| Formula | Space group | System | Method | Remark | Result |
|---|---|---|---|---|---|
| Sn3Sc on amorphous Al2O3 | - | - | ML-r2SCAN | a learned potential made the glass; this method failed a lab check | effective work function 3.86 eV |
| amorphous As54Se18Ge17Te11 | - | - | ML-r²SCAN+D3 | a learned potential made the glass | formation energy per atom (ΔE_f) 0.05 eV/atom |
| Co2Ge2Sr | I4/mmm | neutral Ge vacancy defect, Ge-rich conditions | ML-r2SCAN | - | energy of formation 2.86 eV |
| Ge4Mn6Ni17Si3 | I4/mcm | neutral Ni vacancy defect, Ni-rich conditions | ML-PBEsol | - | energy of formation 0.75 eV |
| MoO6Pb3 | P213 | - | ML-r²SCAN+U | - | estimated band-gap energy 3.26 eV |
| Sn | Fd-3m | dilute Bi dopant | ML-r2SCAN | - | E_sol relative to the pure solute element 0.41 eV |
| MgPo2Rb2 | Ibam | - | ML-r²SCAN and r²SCAN+rVV10 | - | ion-clamped dielectric constant 4.49 |
| Pnma YScO3(110) on P-3m1 SrZn2P2(0001) | - | - | ML-r²SCAN+rVV10 | this method failed a lab check | ideal work of separation 1.15 J/m^2 |
| Co7Ni8Sb8Ti | F-43m | - | ML-r2SCAN | - | modulus of elasticity in shear 61 GPa |
| amorphous Se47Te27As16Sb10 | - | - | ML-r²SCAN+D3 | a learned potential made the glass | formation energy per atom (ΔE_f) 0.00 eV/atom |
| Sc5Si3 on c-BN(001) | - | - | ML-r²SCAN with HSE06 band edges | this method failed a lab check | electron Schottky barrier 3.20 eV |
| In2SiTe | P1 | - | an ML model of a calculation of effective masses (r²SCAN on HSE06's structure, without spin-orbit coupling) | - | mean hole effective mass m_h* 0.43 m₀ |